ML-r²SCAN predicts that La4Ti4S3O23 (space group P312, #149) has a predicted least direct gap slope with log volume of -2.03 eV.
ML-r²SCAN predicts that Ni2AuIn (space group P4/mmm, #123) has a highest plasma frequency of 3.66 eV.
ML-r²SCAN gives CsCa(CO3)F (space group P-62m, #189) a distance to the next conduction band of 0.51 eV.
ML-r2SCAN+rVV10 predicts that Ga4Cd3Te4 (space group R-3m, #166) has a net moment of 0.000 μB/atom.
ML-r²SCAN predicts that TiIrZn2 (space group P2_1/m, #11) has an absorption of a small sphere in water (700 to 1350 nm) of 4.38 μm²/μm³.
ML-r2SCAN+rVV10 shifted to the HSE06 gap gives SrPbSiO4 (space group P2_1/m, #11) an onset of direct absorption at 10 per μm of 5.03 eV.
ML-r²SCAN gives HfSn2 (space group P63/mmc) a formation energy with spin-orbit coupling of -0.15 eV/atom.
ML-r2SCAN shifted to the HSE06 gap gives NaH2PO3Se (space group Cm, #8) a birefringence at long wavelengths of 0.159.
ML-r²SCAN predicts that ZrTa4 (space group C2/m, #12) has a lowest plasmon of 20.4 eV.
ML-r2SCAN+U shifted to the HSE06 gap predicts that InHoO3 (space group R-3, #148) has a Abbe number of 37.4.
ML-r2SCAN + SOC gives Cu2AlBTe4 (space group P1, #1) a conduction spin splitting of 3.5 meV.
ML-r²SCAN predicts that LuNi4Sn2 (space group P42/mnm) has an elastic constant (C13) of 117 GPa.